ML-r2SCAN+rVV10 predicts that a film of ScPd$_3$ (111) on PbS (110) (remark: this method failed a lab check) has an ideal work of separation of 1.70 J/m². ML-r2SCAN+rVV10 predicts that a film of BaAg$_2$ (011) on CoAsS (010) (remark: this method failed a lab check) has an ideal work of separation of 1.34 J/m². ML-r2SCAN+rVV10 predicts that R-3c TeO3(01-12) on P42/nmc HfO2(100) (remark: this method failed a lab check) has an ideal work of separation of 1.36 J/m². ML-r2SCAN+rVV10 gives a film of Pd$_3$Sn (100) on ferroelectric orthorhombic ZrO$_2$ (100) (remark: this method failed a lab check) an ideal work of separation of 1.40 J/m². ML-r2SCAN+rVV10 gives Fddd Sc2Se3(001) on R-3c Al2O3(0001) (remark: this method failed a lab check) an ideal work of separation of 1.34 J/m². ML-r2SCAN+rVV10 predicts that a film of Au (111) on FeSn (10$\bar{1}$0) (remark: this method failed a lab check) has an ideal work of separation of 2.24 J/m². ML-r2SCAN+rVV10 gives a film of K$_2$Pt (110) on InSe (0001) (P6$_3$/mmc) (remark: this method failed a lab check) an ideal work of separation of 0.36 J/m². ML-r2SCAN+rVV10 predicts that a film of Co$_2$MnSi (111) on Ba$_3$V$_2$O$_8$ (0001) (remark: this method failed a lab check) has an ideal work of separation of 1.08 J/m². ML-r2SCAN+rVV10 gives a film of Ta$_3$Al$_2$C (100) on TcP$_3$ (100) (remark: this method failed a lab check) an ideal work of separation of 3.41 J/m². ML-r2SCAN+rVV10 predicts that a film of CaZnF$_4$ (001) on LaSb$_5$O$_{12}$ (10$\bar{1}$4) (remark: this method failed a lab check) has an ideal work of separation of 0.94 J/m². ML-r2SCAN+rVV10 gives P21/c La2SiO5(100) on P63mc ZnO(10-10) (remark: this method failed a lab check) an ideal work of separation of 1.26 J/m². ML-r2SCAN+rVV10 gives a film of PrB$_6$ (111) on orthorhombic BaTiO$_3$ (100) (remark: this method failed a lab check) an ideal work of separation of 1.25 J/m². ML-r2SCAN+rVV10 gives a film of Ba$_2$ZnO$_3$ (010) on tetragonal BaTiO$_3$ (210), fit 4 (remark: this method failed a lab check) an ideal work of separation of 1.35 J/m². ML-r2SCAN+rVV10 gives a film of ZnV$_2$O$_6$ (001) on AlInP$_2$ (112) [zincblende (110)] (remark: this method failed a lab check) an ideal work of separation of 0.75 J/m². ML-r2SCAN+rVV10 gives a film of InAs (100) on trigonal SiO$_2$ (01$\bar{1}$1) (remark: this method failed a lab check) an ideal work of separation of 1.02 J/m². ML-r2SCAN+rVV10 gives a film of Nb$_2$O$_5$ (100) on As$_2$Te$_3$ (100) (remark: this method failed a lab check) an ideal work of separation of 0.27 J/m². ML-r2SCAN+rVV10 predicts that Fm-3m NaBr(100) on F-43m BN(110) (remark: this method failed a lab check) has an ideal work of separation of 0.27 J/m². ML-r2SCAN+rVV10 gives a film of CaSO$_4$ (010) on GeAsSe (001) (remark: this method failed a lab check) an ideal work of separation of 0.28 J/m². ML-r2SCAN+rVV10 gives a film of ThSe (100) on Sr$_2$Ta$_2$O$_7$ (010) (remark: this method failed a lab check) an ideal work of separation of 1.13 J/m². ML-r2SCAN+rVV10 gives a film of YSe (100) on tetragonal MoO$_2$ (101) (remark: this method failed a lab check) an ideal work of separation of 2.12 J/m². ML-r2SCAN+rVV10 predicts that a film of TiAl$_3$ (001) on TiO$_2$ (112) (I4$_1$/amd) (remark: this method failed a lab check) has an ideal work of separation of 2.01 J/m². ML-r2SCAN+rVV10 predicts that a film of Cu$_3$Al (100) on cubic C (100) (remark: this method failed a lab check) has an ideal work of separation of 3.65 J/m². ML-r2SCAN+rVV10 gives a film of ScN (100) on rhombohedral Al$_2$O$_3$ (01$\bar{1}$2) (remark: this method failed a lab check) an ideal work of separation of 1.36 J/m². ML-r2SCAN+rVV10 gives P21/c Pt5Se4(001) on R-3m PtCoO2(0001) (remark: this method failed a lab check) an ideal work of separation of 3.14 J/m². ML-r2SCAN+rVV10 gives a film of ErSb (100) on Gd$_3$GaO$_6$ (110) (remark: this method failed a lab check) an ideal work of separation of 0.99 J/m². ML-r2SCAN+rVV10 predicts that a film of Na (110) on Ga$_5$Ge$_3$N (0001) (P6$_3$/mmc) (remark: this method failed a lab check) has an ideal work of separation of 1.19 J/m². ML-r2SCAN+rVV10 gives Fd-3m Si(110) on C2/c Pd5B2(100) (remark: this method failed a lab check) an ideal work of separation of 3.11 J/m². ML-r2SCAN+rVV10 predicts that a film of Li (111) on AgAl$_2$ (110) (I4/mcm) (remark: this method failed a lab check) has an ideal work of separation of 1.81 J/m². ML-r2SCAN+rVV10 predicts that a film of Ni$_3$Sn$_4$ (100) on trigonal GeO$_2$ (10$\bar{1}$0) (remark: this method failed a lab check) has an ideal work of separation of 2.32 J/m². ML-r2SCAN+rVV10 predicts that a film of Ti$_2$O (10$\bar{1}$0) on Ba$_3$As$_2$O$_8$ (0001) (remark: this method failed a lab check) has an ideal work of separation of 1.57 J/m². ML-r2SCAN+rVV10 gives a film of Y$_3$Al$_5$O$_{12}$ (110) on YSi (111) (remark: this method failed a lab check) an ideal work of separation of 1.94 J/m². ML-r2SCAN+rVV10 predicts that Fd-3m Si(111) on I-42d AgGaS2(101) (remark: this method failed a lab check) has an ideal work of separation of 1.65 J/m².